GaCoO3 (P-1, No. 2) by ML-r2SCAN+U and HSE06 => static dielectric constant κ 12.2
VTaMg2O6 (R3, No. 146) by ML-r2SCAN+U and HSE06 => static dielectric constant κ 19.4
Nb2Ti3Cu2O12 (P21/c, No. 14) by ML-HSE06 => static dielectric constant κ 21.3
Tl2Pr2Ba5S4O7 (C2/c, No. 15) by ML-r²SCAN => static dielectric constant κ 23.3
MoCaSiO5 (C2/c, No. 15) by ML-r2SCAN+U and PBEsol+U => static dielectric constant κ 23.5
Ag2CuGa6Li3Te6Se6 (C2, No. 5) by ML-r2SCAN and r2SCAN+rVV10 => static dielectric constant κ 10.3
Ba12Tb6Zn3Cd2O32 (C2/c) by ML-r²SCAN => static dielectric constant κ 23.9
Sr2NF (Fd-3m, No. 227) by ML-r²SCAN => static dielectric constant κ 20.8
TbNaS2 (R-3m, No. 166) by ML-r2SCAN and r2SCAN+rVV10 => static dielectric constant κ 12.6
Ni2GeO4 (Imma) by ML-HSE06 => static dielectric constant κ 9.1
MnVCo2Te4O12 (C2/m) by ML-r2SCAN+U and PBEsol+U => static dielectric constant κ 16.5
EuCu2O4 (C2/c) by ML-r2SCAN and PBEsol+U => static dielectric constant κ 16.3
YScSiO5 (C2/c) by ML-r2SCAN and HSE06 => static dielectric constant κ 16.9
AlGaNa2S4 (I-4, No. 82) by ML-r2SCAN and r2SCAN+rVV10 => static dielectric constant κ 7.4
TbAsO4 (P21/c, No. 14) by ML-r²SCAN => static dielectric constant κ 11.8
CoTeO3·H2O (P21/c) by ML-r2SCAN+U+rVV10 and HSE06 => static dielectric constant κ 8.0